ML-r2SCAN+rVV10 with HSE06 band edges predicts that the 1L WSi2N4/Au(111) interface (remark: this method failed a lab check) has an n-SBH of 1.56 eV.

ML-r2SCAN+rVV10 with HSE06 band edges gives the 1L Bi2Te3/In(001) interface (remark: this method failed a lab check) an n-SBH of -0.75 eV.

ML-r2SCAN+rVV10 with HSE06 band edges predicts that the 1L SnS2/Al(100) interface (remark: this method failed a lab check) has an n-SBH of 0.71 eV.

ML-r2SCAN+rVV10 with HSE06 band edges gives the 1L BiOCl/Cu(110) interface (remark: this method failed a lab check) an n-SBH of -0.43 eV.

ML-r2SCAN+rVV10 with HSE06 band edges predicts that monolayer SnS2 on VN(100) (remark: this method failed a lab check) has an n-SBH of 0.14 eV.

ML-r2SCAN+rVV10 with HSE06 band edges gives the 1L WSi2N4/Ta(100) interface (remark: this method failed a lab check) an n-SBH of 0.24 eV.

ML-r2SCAN+rVV10 with HSE06 band edges gives monolayer ZrS3 on Tl(10-10) (remark: this method failed a lab check) an n-SBH of 0.05 eV.

ML-r2SCAN+rVV10 with HSE06 band edges predicts that the 1L ZrS2/Mo(110) interface (remark: this method failed a lab check) has an n-SBH of 0.55 eV.